Surrogate-model predictions

{"compound": "m-HfO₂", "system": "Ba_{Hf}–Niᵢ complex", "method": "surrogate HSE", "remark": "shallow levels aren't counted", "E(1+/0) - E_VBM [eV]": 1.53}